These calculated values have been blurred a little, so none is exact.

In approximate HSE06, the binding energy (positive if they attract) (Fermi level at mid-gap) associated with the (B_Si + As_Si) complex in 4H-SiC is 0.41 eV.
For reference, the approximate HSE06 binding energy (positive if they attract) (Mg_Hf(-2) + N_O(+4) → Mg_Hf–N_O(+2)) for the (N_O + Mg_Hf) complex in ordered Hf0.5Zr0.5O2 (Pc, chemically ordered alloy) is 2.6 eV.
For the binding energy (positive if they attract) (Fermi level at mid-gap) of the (V_In + Si_Ga) complex in CuAu-type In0.5Ga0.5As (chemically ordered alloy) (remark: Si_Ga–v_In(-1) can rearrange into a lower defect; Si_Ga–v_In can rearrange into a lower defect; v_In can rearrange into a lower defect), approximate HSE06 yields about 0.56 eV.
Density functional theory with approximate PBE0 puts the binding energy (positive if they attract) (C_O(-2) + Zn_Al(-1) → C_O–Zn_Al(-3)) for C on O's site next to Zn on Al's site in α-Al2O3 (R-3c) (remark: C_O–Zn_Al(-3) has rearranged away from the named sites) at -0.31 eV.
Applied to the (N_C + Be_C) complex in C (Fd-3m), approximate HSE06 gives the binding energy (positive if they attract) (Be_C(0) + N_C(+1) → Be_C–N_C(+1)) as 2.20 eV.
We report the approximate HSE06 binding energy (positive if they attract) (F_O(+1) + N_O(-1) → F_O–N_O(0)) for the (N_O + F_O) complex in bixbyite Y2O3 as about 0.2 eV.
Result for the (La_Hf + C_O) complex in HfO2 (Pca21), approximate PBE0 level, binding energy (positive if they attract) (C_O(+1) + La_Hf(-1) → C_O–La_Hf(0)): about 1.07 eV.
The binding energy (positive if they attract) (Fermi level at mid-gap) that approximate HSE06 assigns to the (Si_C + S_C) complex in 4H-SiC is about -0.43 eV.
